# A fitted model's guesses (not calculations)

Crystal	Space group	Functional	Elastic constant (C13) [GPa]
Ho3Au4	P63/m	ML-r²SCAN	71
Al₆Sr₄SbAsO₁₆	No. 2	ML-r2SCAN+U	54
CdRuLaBa	No. 160	ML-r2SCAN+rVV10	16
Cu₄Fe₃Mg	No. 139	ML-r²SCAN	114